# Estimates from a network trained on simulations for possibly hypothetical materials (not simulated directly)

[ML-r2SCAN+rVV10] InIBr₄ in No. 15, temperature: 300: mean lattice thermal conductivity with one isotope of each element at 300 K by the Boltzmann equation in r2SCAN = 0.43 W/(m K)